Approximate values: calculated results with some random noise added.

For reference, the approximate HSE binding energy Eb (energy released on pairing) for (Ca(Al)-Ga(Al))^•• formed from Ca(Al)^•• + Ga(Al)^× for substitutional calcium on the aluminum site neighboring substitutional gallium on the aluminum site in α-alumina is about 0.05 eV.
The binding energy Eb (energy released on pairing) for EF at midgap for substitutional calcium on the yttrium site neighboring substitutional silicon on the yttrium site in cubic yttrium oxide (Ia-3), according to approximate HSE, is about 0.46 eV.
[approximate r²SCAN] The binding energy Eb (energy released on pairing) for (O(N)-Si(B))^• formed from O(N)^• + Si(B)^× for O on N's site next to Si on B's site in h-BN (P63/mmc) is about 0.43 eV.
Note that the approximate r²SCAN binding energy Eb (energy released on pairing) for (N(C)-v(C))^• formed from N(C)^• + v(C)^× for substitutional nitrogen on the carbon site neighboring a carbon vacancy defect in 4H-silicon carbide (P6_3mc) is about -0.06 eV.
Using approximate HSE, we find that the binding energy Eb (energy released on pairing) for (Al(Ga)-v(O))^× formed from Al(Ga)^× + v(O)^× for substitutional aluminum on the gallium site neighboring an oxygen vacancy defect in β-gallium oxide is about -0.19 eV.
Modelling substitutional gallium on the aluminum site neighboring substitutional yttrium on the aluminum site in w-aluminum nitride with approximate PBE0, one finds that the binding energy Eb (energy released on pairing) for (Ga(Al)-Y(Al))^× formed from Ga(Al)^× + Y(Al)^× is about -0.05 eV.
[approximate HSE] The binding energy Eb (energy released on pairing) for (H(i)-O(i))′′′ formed from H(i)′ + O(i)′′ for interstitial hydrogen neighboring an oxygen interstitial in baddeleyite-type hafnium oxide is -0.1 eV.
The approximate HSE data give the binding energy Eb (energy released on pairing) for EF at the CBM for Y on Hf's site next to interstitial H in HfSiO4 (I41/amd) as about -0.3 eV.
The table lists the approximate HSE binding energy Eb (energy released on pairing) for EF at midgap for substitutional sulfur on the oxygen site neighboring interstitial lithium in alpha-quartz silica (P3_221) (remark: S_O–Li_i(+1) is lower with its parts further apart) as -0.10 eV.
Based on approximate PBE0, the binding energy Eb (energy released on pairing) for (N(O)-N(O))^•••• formed from N(O)^× + N(O)^•••• for substitutional nitrogen on the oxygen site neighboring substitutional nitrogen on the oxygen site in rutile germanium dioxide (remark: the host may rearrange around N_O–N_O(+4); the host may rearrange around N_O(+4)) is estimated at about 2.99 eV.
For reference, the approximate HSE binding energy Eb (energy released on pairing) for (Y(Ti)-H(i))^× formed from Y(Ti)′ + H(i)^• for substitutional yttrium on the titanium site neighboring interstitial hydrogen in anatase (titanium dioxide) is 0.2 eV.
Approximate HSE predicts the binding energy Eb (energy released on pairing) for EF at midgap for substitutional phosphorus on the silicon site neighboring substitutional phosphorus on the silicon site in hafnon (hafnium silicate) to be about -0.7 eV.
In approximate HSE, the binding energy Eb (energy released on pairing) for EF at midgap associated with substitutional aluminum on the indium site neighboring substitutional nitrogen on the oxygen site in bixbyite indium oxide (Ia-3) (remark: the host may rearrange around Al_In–N_O(+3)) is about 0.8 eV.
Within the approximate PBE0 approximation, the binding energy Eb (energy released on pairing) for (Hf(Al)-Hf(Al))^• formed from Hf(Al)^× + Hf(Al)^• for substitutional hafnium on the aluminum site neighboring substitutional hafnium on the aluminum site in alpha-alumina (R-3c) takes the value 0.78 eV.
